tetragonal BaAgSeF in P4/nmm, tetragonal
functional: ML-DFT-r2SCAN
electronic permittivity: 5.12

β-Ga2O3/β-Al0.75In0.5Ga0.75O3 heterojunction, coherently strained to (001)-oriented β-AlIn0.25Ga0.75O3
functional: an ML model of a dielectric-dependent hybrid + SOC
remark: this method failed a lab check
hole barrier from the first layer into the second: -0.16 eV

(010)-oriented orthorhombic ScPtGa surface in Cmcm, orthorhombic
functional: ML-DFT-r2SCAN
work function: 3.73 eV

NiTiCr2O6 in R3
functional: ML-r²SCAN+U
remark: without LO-TO splitting
highest zone-center phonon: 692 cm-1

In0.8125Al0.1875P0.8125Sb0.1875/In0.125Ga0.875Sb heterojunction, coherently strained to (001)-oriented InP
functional: ML-HSE06 + SOC
remark: this method failed a lab check
hole barrier from the first layer into the second: -1.00 eV

AsPRu3O8 in C2/m
functional: ML-DFT-r2SCAN
plasma frequency: 1.65 eV

Cu4Ga3AlSe8 in P1
functional: ML-DFT-r2SCAN
remark: without LO-TO splitting
highest zone-center phonon: 339 cm-1

LiMgP in P-43m, at 300 K
functional: ML-DFT-r2SCAN
isotopically pure lattice thermal conductivity: 7.8 W/(m K)

Sn(110) on top of Hf5Si3(10-11)
functional: ML-r²SCAN+rVV10
remark: this method failed a lab check
work of separation: 2.63 J/m²

tetragonal Ca4LaMgAg10Pt3 in I4mm, tetragonal
functional: ML-DFT-r2SCAN
formation energy: -0.40 eV/atom

LaLuO3/SrHfO3 heterojunction, coherently strained to (001)-oriented LaScO3
functional: an ML model of a dielectric-dependent hybrid + SOC
remark: this method failed a lab check
hole barrier from the first layer into the second: 0.91 eV

In0.125Ga0.875As/Si0.75Ge0.25 heterojunction, coherently strained to (001)-oriented Si0.84375Ge0.15625
functional: ML-HSE06 + SOC
remark: this method failed a lab check
hole barrier from the first layer into the second: 0.33 eV

R-3 CrCl3(0001) on Fm-3m Na2Te(110)
functional: ML-r²SCAN+rVV10 with HSE06 band edges
valence offset (film less substrate): -2.90 eV

monoclinic Cs2Mn3O6 in C2/m, monoclinic
functional: ML-DFT-HSE06
predicted band gap: 2.52 eV

(010)-oriented monoclinic ordered CaSe0.2S0.8 surface in C2/m, monoclinic, from the bulk band edges
functional: ML-r²SCAN+rVV10
ionization potential: 4.99 eV

tetragonal CaCdMg2O4 in I-42m, tetragonal
functional: ML-DFT-r2SCAN
mean lattice thermal conductivity with one isotope of each element at 300 K by the Boltzmann equation in r2SCAN: 17.4 W/(m K)

orthorhombic Nb9V9In4Pt2 in Cmm2, orthorhombic
functional: ML-DFT-r2SCAN
plasma frequency: 1.91 eV

monolayer WSSe (S side down) on Y(0001)
functional: ML-r²SCAN+rVV10
unrelaxed work of separation: 2.24 J/m²

monoclinic HfS3 in P21/m, monoclinic, substitutional F on the S site
functional: ML-DFT-HSE06
remark: further charges may be stable
transition level above valence band (+1/0): 1.89 eV

orthorhombic Ta9V3In9B25 in Fmmm, orthorhombic
functional: ML-DFT-PBEsol
resistivity at 300 K: 21.1 μΩ cm

Co(10-10)/single-layer Sb2Te3
functional: ML-r²SCAN+rVV10
unrelaxed work of separation: 2.26 J/m²

AgCa2InSe4 in Pmn21, temperature: 300
functional: ML-DFT-r2SCAN
mean lattice thermal conductivity with one isotope of each element at 300 K by the Boltzmann equation in r2SCAN: 0.82 W/(m K)

RbTlEr4Ti2W4O24 in C2
functional: ML-PBE0
electronic permittivity: 4.21

monoclinic SiRh2Au2S6 in P21, monoclinic
functional: ML-DFT-r2SCAN
hole mass: 1.15 m_e